triclinic YMgSi$_{2}$Ag$_{2}$SeS$_{6}$ [P$\bar{1}$, triclinic] | ML-r²SCAN | refractive index (RI) 2.44